Estimates, from a fitted model

Each compound, then its ML-estimated enthalpy of formation [eV/atom]
Tl2ReF6 (P-3m1) -2.2
Ba3Fe2Si3O12 -3.0
Nd2Zn -0.24
LuFe3 -0.14
Nd5Re2B6 -0.47
Ga2Re2NiSe2O17 -1.4
GaFeP2Cl4 -0.9
Ag2LaNaO6 -1.3
ErCoSn5Pt3 -0.64
Ba2Zr3GeO10 -3.4
HfAl0.69Zn2.31 -0.36
KH1.92Br0.08N -0.43
FeAl2 -0.30
NbSn3 -0.18
NaS3 -0.56
LuGaO3 (Pnma) -3.1
TmRu5 -0.06
NH2 -0.13
Na5ScPtCl10 -1.9
Mo7Cl16 -1.1
MgZr6O13 -3.7
MgSn2Ni -0.28
Si0.17Ge0.83 -0.03
La3LuS6 -2.4